Estimates for ideal, clean interfaces

Formula & Functional & Remark & Interfacial work of separation [J m-2] \\
\hline
Sr (111) in contact with NiGe (011) & ML-predicted r²SCAN+rVV10 & this method has passed no lab check, and failed one on pairs that react & 2 \\
HfRu (100) [Pm-3m] on top of PtSb (10-10) [P63/mmc] & ML-predicted r²SCAN+rVV10 & - & 3.4 \\